Output of a DFT surrogate for possibly hypothetical materials.

Task: estimate the ML-HSEsol result for TlTeOF3 (#6).
Answer: estimated Eg (direct) 5.11 eV